Estimates, from a fitted model

# ML-estimated Young's modulus [GPa]; ML-estimated total thermal conductivity [W/(m K)]; ML-estimated rigidity modulus [gigapascals]
InN$_{2}$Tm 243 7.5 99
HoMn$_{5}$N$_{2}$ 214 7.8 87
CTe$_{3}$Zn 29.4 1.4 11.6
Al$_{3}$GdO$_{10}$Sm$_{2}$Sr 271 3.2 115
Ir(SO4)2 57 5.1 22.8
La$_{0.14}$Ho$_{2.86}$NbO$_{7}$ 196 0.9 78
Al$_{0.3}$In$_{0.7}$N 187 22 75
NdO2 165 4.6 64
CdCuGaSe$_{3}$ 62 1.8 22.8
tetragonal Fe$_{2}$Ge$_{4}$In$_{7}$MgY$_{6}$ (No. 127) 105 4.7 40.7
Ti$_{0.07}$Nb$_{0.93}$C 480 43 204
La$_{0.57}$Ho$_{2.43}$NbO$_{7}$ 194 0.9 77
CaCd$_{2}$Ge$_{2}$O$_{2}$ 84 3.0 33.3
Y$_{0.94}$Sc$_{0.06}$Cl$_{3}$ 26.3 1.7 9.9
GeMn$_{2}$Ru 164 8 62
Ni$_{0.0105}$GeB$_{0.0045}$C$_{1.017}$ 345 200 152
Fe4DySb12 135 1.5 56
HoLiSi 122 3.0 53
In4PbS7 62 1.0 24.5
C$_{2}$SiZr$_{3}$ 298 28 123
MgSiSr 79 2.7 34.8
Ca$_{2}$O$_{8}$Pd$_{3}$W 123 2.8 47.3
CHfSbTi 201 19 78
Ti0.81V0.19C 470 31 196
Ho$_{6}$O$_{24}$Ti$_{7}$Tl$_{2}$ 215 1.5 82
Ti0.39Ta0.58V0.0288Mn0.0012C 521 24 221
Zr$_{0.61}$W$_{0.39}$C 459 23 193
Fe$_{0.6}$Co$_{0.4}$HO$_{2}$ 186 5.7 71
AlFe$_{3}$N 327 13 130
YHo3Mn3Pt3 99 3.1 36.8
CGaW 292 20 119
GeNi$_{9}$Y$_{2}$ 180 16 66